orthorhombic In2O2(CO3) (Pbam, #55) by ML-r2SCAN -> effective mass of a hole (m*h) 4.1 mₑ
monoclinic calcium copper fluoride Ca2Cu5F14 (C2/c, #15) by ML-r2SCAN -> effective mass of a hole (m*h) 28.4 mₑ
Cs3Ca3Tl2InCl18 (P-1) by ML-r²SCAN+rVV10 -> effective mass of a hole (m*h) 10.1 mₑ
monoclinic nickel gold fluoride NiAu2F8 (C2, #5) by ML-r²SCAN+U -> effective mass of a hole (m*h) 8.0 mₑ
monoclinic thallium indium cobalt fluoride Tl3InCo4F24 (Pc, #7) by ML-r2SCAN -> effective mass of a hole (m*h) 17.4 mₑ
monoclinic calcium mercury fluoride Ca3HgF8 (C2/m, #12) by ML-r2SCAN -> effective mass of a hole (m*h) 4.3 mₑ
monoclinic Mn2Fe2BiRhO8 (C2, #5) by ML-r²SCAN+U -> effective mass of a hole (m*h) 4.2 mₑ
RbMg4Bi3 (P4/mmm) by ML-r²SCAN+rVV10 -> effective mass of a hole (m*h) 0.47 mₑ
triclinic C12H20Br2PdS2 (P-1, #2) by ML-r²SCAN+rVV10 -> effective mass of a hole (m*h) 11.9 mₑ
orthorhombic francium copper magnesium selenide FrCuMgSe2 (Cmme, #67) by ML-r²SCAN+rVV10 -> effective mass of a hole (m*h) 1.24 mₑ
triclinic Cs4Zn3Si2TeO12 (P-1, #2) by ML-r2SCAN -> effective mass of a hole (m*h) 11.7 mₑ
MgGa2Se4 (I-4) by ML-r²SCAN+rVV10 -> effective mass of a hole (m*h) 1.13 mₑ